| Formula | Method | Remark | Unrelaxed work of separation [J/m²] |
|---|---|---|---|
| crystalline Ga on amorphous HfO2 with 7 O/nm² between them | ML-DFT (r2SCAN) | a learned potential made the glass | 3.06 |
| Zr3Pt on amorphous ZrO2 | ML-DFT (r2SCAN) | a learned potential made the glass | 4.01 |
| LuRe on amorphous HfO2 | ML-DFT (r2SCAN) | a learned potential made the glass | 3.60 |
| Zn3Sb on top of amorphous ZrO2 | ML-DFT (r2SCAN) | a learned potential made the glass | 0.79 |
| Zr3Ta on top of amorphous SiO2 | ML-DFT (r2SCAN) | a learned potential made the glass | 3.16 |
| Ti3Au on top of amorphous Al2O3 | ML-DFT (r2SCAN) | a learned potential made the glass | 2.87 |
| LuSn on top of amorphous Al2O3 | ML-DFT (r2SCAN) | a learned potential made the glass | 2.14 |
| crystalline Ni3La on top of amorphous HfO2 | ML-DFT (r2SCAN) | a learned potential made the glass | 2.78 |
| CoMn on top of amorphous HfO2 | ML-DFT (r2SCAN) | a learned potential made the glass | 2.35 |
| crystalline Zr3NbN4 on top of amorphous HfSiO4 | ML-DFT (r2SCAN) | a learned potential made the glass | 1.37 |
| Pd3In on top of amorphous Al2O3 | ML-DFT (r2SCAN) | a learned potential made the glass | 0.85 |
| crystalline Ir3Os on amorphous HfO2 | ML-DFT (r2SCAN) | a learned potential made the glass | 1.49 |
| Re3Ir on top of amorphous HfO2 | ML-DFT (r2SCAN) | a learned potential made the glass | 2.50 |
| ZrSi on top of amorphous ZrO2, with 2 interfacial O atoms per nm² | ML-DFT (r2SCAN) | a learned potential made the glass | 3.34 |
| Ni3Tl on top of amorphous Al2O3 | ML-DFT (r2SCAN) | a learned potential made the glass | 0.50 |
| crystalline Pt3AuN4 on top of amorphous Al2O3 | ML-DFT (r2SCAN) | a learned potential made the glass | 1.33 |